# Machine-learning estimates for possibly hypothetical materials

Within ML-r2SCAN, Cl2MgPd4Ag3 in P-4m2 is found to have a ħω_p of 3.66 eV.

AgGa3Te4 in C2/c was studied in ML-r2SCAN, where its shear modulus of elasticity equals 15.8 GPa.

K2SrBr2Cl2 in I4/mmm was studied in ML-r2SCAN+rVV10, where its hole effective mass equals 3.19 m0.

Within ML-r2SCAN+rVV10, amorphous Fe86La14 oxide (remark: a learned potential made the glass) is found to have a density of 5.47 g/cc.

ML SnSe2 in contact with NiTe2 was studied in ML-r2SCAN+rVV10, where its rigid work of separation equals 0.32 J/m².

Within ML-HSE06, a (100) slab of BaZrGeO5 in C2/c (from the bulk band edges) is found to have an ionization potential (IP) of 7.21 eV.

Ag3InGeO5 in P2/c was studied in ML-r2SCAN, where its E_f equals -1.06 eV/atom.

Fe4Ir5Ag in Fm-3m was studied in ML-r2SCAN, where its ħω_p equals 4.48 eV.